# ML estimates for possibly hypothetical materials

When a dilute Co solute in Al [I41/amd] is calculated with ML-r2SCAN meta-GGA, the enthalpy of dissolution of the solute from its elemental form is -0.65 eV.